ML estimates for known or invented materials:

ML-r2SCAN run on Al2 Fe1 Pd1 Ru2 Y2 (space group Cmmm, No. 65) finished: highest plasma frequency = 3.31 eV
ML-r2SCAN run on Fe1 Mg2 Ni1 Yb2 (space group P-62m, No. 189) finished: highest plasma frequency = 2.74 eV
ML-r2SCAN run on Li21 Ti8 (space group P-1, No. 2) finished: highest plasma frequency = 1.64 eV
ML-r2SCAN run on Bi3 S1 Sc5 (space group P63/mcm, No. 193) finished: highest plasma frequency = 2.58 eV
ML-r2SCAN run on Al1 Nb1 Pt2 (space group Cmmm, No. 65) finished: highest plasma frequency = 6.59 eV
ML-r2SCAN run on O6 Pt2 Y1 (space group P-31m, No. 162) finished: highest plasma frequency = 1.40 eV
ML-r2SCAN run on Ga3 Pd2 (space group P-3m1, No. 164) finished: highest plasma frequency = 6.15 eV
ML-r²SCAN+rVV10 run on P1 Rh1 S2 Sc4 (space group P2/m, No. 10) finished: highest plasma frequency = 3.56 eV
ML-r2SCAN run on Cu2 Mn2 Ni15 (space group R-3m, No. 166) finished: highest plasma frequency = 5.31 eV
ML-r²SCAN+rVV10 run on SiCoTe4 (space group C2/m) finished: highest plasma frequency = 3.95 eV
ML-r2SCAN run on Ga1 Nb5 Ta4 (space group P4/mmm, No. 123) finished: highest plasma frequency = 5.89 eV
ML-r2SCAN run on VLi5In (space group P4/mmm) finished: highest plasma frequency = 3.39 eV
ML-r2SCAN run on Al2Mn2Ir3 (space group C2/m) finished: highest plasma frequency = 3.37 eV
ML-r2SCAN run on Ca2 Rh2 Si1 (space group C2/c, No. 15) finished: highest plasma frequency = 4.05 eV
ML-r2SCAN run on Al1 Ta1 V1 (space group Amm2, No. 38) finished: highest plasma frequency = 1.85 eV
ML-r²SCAN+rVV10 run on Ba6 W6 Zn1 (space group C2/m, No. 12) finished: highest plasma frequency = 2.19 eV
ML-r2SCAN run on CaAlCoGe2 (space group P4/nmm) finished: highest plasma frequency = 4.39 eV
ML-r2SCAN run on Co2 Ga4 Mo3 (space group C2/m, No. 12) finished: highest plasma frequency = 2.57 eV
ML-r2SCAN run on Co1 Ga1 Zr1 (space group Pnma, No. 62) finished: highest plasma frequency = 2.58 eV
ML-r2SCAN run on Au4 Sc3 Sr2 (space group P21/c, No. 14) finished: highest plasma frequency = 2.20 eV
ML-r2SCAN run on Hf2 Mg5 Y1 (space group I4/mmm, No. 139) finished: highest plasma frequency = 3.44 eV
ML-r2SCAN run on As1 Mn2 P1 (space group P21/c, No. 14) finished: highest plasma frequency = 2.75 eV
ML-r2SCAN run on Ca5Ag2Sn (space group I4/mcm) finished: highest plasma frequency = 2.35 eV
ML-r2SCAN run on Ge2 Hf9 Sn4 (space group R-3, No. 148) finished: highest plasma frequency = 2.77 eV
ML-r2SCAN run on La2 P1 Pd4 Si3 (space group P-4m2, No. 115) finished: highest plasma frequency = 4.89 eV
ML-r2SCAN run on Co1 Pd11 Y4 (space group I4/mmm, No. 139) finished: highest plasma frequency = 3.66 eV
ML-r2SCAN run on H2 Hf1 Ti1 (space group P-6m2, No. 187) finished: highest plasma frequency = 2.15 eV
ML-r2SCAN run on Dy1 Ru1 Si1 (space group Pnma, No. 62) finished: highest plasma frequency = 3.76 eV
ML-r2SCAN run on Ba3 Ga9 La8 Rh16 Zn4 (space group P-3m1, No. 164) finished: highest plasma frequency = 2.91 eV
ML-r2SCAN run on Lu5 Pd4 Zn1 (space group P4/mmm, No. 123) finished: highest plasma frequency = 5.87 eV
ML-r²SCAN+rVV10 run on Lu8As3Te4S (space group R-3m) finished: highest plasma frequency = 3.87 eV
ML-r²SCAN+rVV10 run on Sr2AlTe4 (space group P21/m) finished: highest plasma frequency = 5.26 eV